A fitted model's guesses for possibly hypothetical materials:

Formula  Theory  E_c − E_F at the interface [eV]
Zn(0001) on top of Nb2O5(100)  ML-r2SCAN+rVV10 with HSE06 band edges  0.30
Ba(110) on top of corundum-structured Ga2O3(01−12)  ML-r2SCAN+rVV10 with HSE06 band edges  0.31